compound	space group	functional	remark	result
Na2Sr2SiTe	R-3m, #166	ML-r²SCAN+rVV10	-	shear modulus 19.5 GPa
Fm-3m CdF2(111) on R-3m NaTmS2(10-14), fit 2	-	ML-r²SCAN+rVV10	this method failed a lab check	work of separation 1.04 J/m²